Surrogate-model predictions

{"compound": "orthorhombic Ba₂ZnSb₂(010)/tetragonal AlInAs₂(100) [zincblende (110)] junction", "method": "ML-predicted r²SCAN+rVV10", "work of separation [J/m²]": 0.6}
{"compound": "hexagonal Ti(10-10)/orthorhombic YGe₃(010) junction", "method": "ML-predicted r²SCAN+rVV10", "work of separation [J/m²]": 4.2}
{"compound": "Cmcm ScSi(001) on P4/mmm MnIr(101)", "method": "ML-predicted r²SCAN+rVV10", "work of separation [J/m²]": 3.3}
{"compound": "Al(001) on Zr-ended Zr2SnC(0001) (211 MAX structure)", "method": "ML-predicted r²SCAN+rVV10", "remark": "this method has passed no lab check, and failed one on pairs that react", "work of separation [J/m²]": 3.8}
{"compound": "Pm-3m VRh3(110) on Cmcm La3TaO7(001)", "method": "ML-predicted r²SCAN+rVV10", "remark": "this method failed a lab check: work of separation", "work of separation [J/m²]": 2.6}
{"compound": "P42/mnm TaO2(110) on Fm-3m Ag(111)", "method": "ML-predicted r²SCAN+rVV10", "work of separation [J/m²]": 0.9}
{"compound": "P-1 HfZrO4(101) [baddeleyite (-101)] on P42/mnm MgF2(100)", "method": "ML-predicted r²SCAN+rVV10", "work of separation [J/m²]": 1.1}
{"compound": "cubic SrMg(110)/antifluorite K₂S(110) junction", "method": "ML-predicted r²SCAN+rVV10", "remark": "this method failed a lab check: work of separation", "work of separation [J/m²]": 0.5}
{"compound": "anti-ThCr2Si2-type Gd₂BiO₂(001)/bcc Ta(100) junction", "method": "ML-predicted r²SCAN+rVV10", "work of separation [J/m²]": 3.2}
{"compound": "Sc(0001) deposited on N-terminated ε-TaN-structured TaN(11−21)", "method": "ML-predicted r²SCAN+rVV10", "remark": "this method has passed no lab check, and failed one on pairs that react", "work of separation [J/m²]": 4.5}
{"compound": "rhombohedral Bi(01-12)/CsCl-type NdZn(110) junction", "method": "ML-predicted r²SCAN+rVV10", "work of separation [J/m²]": 1.7}
{"compound": "I4/mmm In(101) on Pm-3m Ni3Si(111)", "method": "ML-predicted r²SCAN+rVV10", "work of separation [J/m²]": 2.3}
{"compound": "hexagonal C(0001)/orthorhombic SrSn(111) junction", "method": "ML-predicted r²SCAN+rVV10", "work of separation [J/m²]": 0.3}
{"compound": "orthorhombic Cu₃Sn(021)/olivine-type BeAl₂O₄(100) junction", "method": "ML-predicted r²SCAN+rVV10", "remark": "this method failed a lab check: work of separation", "work of separation [J/m²]": 1.4}
{"compound": "cubic ZnAl₂O₄(100)/cubic SiGe(110) junction", "method": "ML-predicted r²SCAN+rVV10", "work of separation [J/m²]": 2.3}
{"compound": "rhombohedral SmSI(0001)/tetragonal BaWO₄(001) junction", "method": "ML-predicted r²SCAN+rVV10", "work of separation [J/m²]": 0.3}